| formula | symmetry | functional | remark | result |
|---|---|---|---|---|
| W7Re5Zn2Si22 | P31m | ML-DFT (PBEsol) | - | shear modulus 157 GPa |
| glassy GeTaO$_x$ (Ge:Ta = 89:11) | - | an ML model of a learned potential | - | density 3.61 g/cc |
| trigonal Ga2 O1 Sc6 | P-3m1 | ML-DFT (r2SCAN) | - | bulk resistivity at room temperature 81 μΩ-cm |
| KNb7Ga2Te2O25 | P422 | ML-r²SCANh | - | static k value 43.1 |
| glassy Ge$_{0.39}$Al$_{0.34}$Si$_{0.19}$Mg$_{0.08}$O$_x$ | - | ML-DFT (r2SCAN) | a learned potential made the glass | static relative permittivity 6.97 |
| trigonal Bi1 Ca2 La1 O6 | P3m1 | ML-DFT (r2SCAN) | - | predicted bandgap energy 2.54 eV |
| monoclinic Au2 Ga8 Ir1 Rh1 Sc5 | P2$_1$/m | ML-DFT (r2SCAN) | - | plasma frequency ω$_p$ 3.11 eV |
| monoclinic C1 K2 O3 | P2$_1$/m | ML-hybrid DFT (HSE06) | - | high-frequency dielectric constant ε$_∞$ 2.24 |
| glassy Si$_{0.58}$Mg$_{0.35}$Ta$_{0.07}$O$_x$ | - | ML-DFT (r2SCAN) | a learned potential made the glass | form. energy -2.92 eV per atom |
| (110) tetragonal K1 Th4 surface | I4/mmm | ML-DFT (r2SCAN) | - | γ$_{surf}$ 0.64 J m⁻² |
| Al(111) coating on Hf-terminated SrHfO$_3$(010) | - | ML-r²SCAN+rVV10 | this method failed a lab check | ideal work of separation (W$_{sep}$) 1.15 J m⁻² |
| tetragonal Ga1 Li1 Se2 | I-42d | ML-r²SCAN+rVV10 | - | predicted bandgap energy 2.70 eV |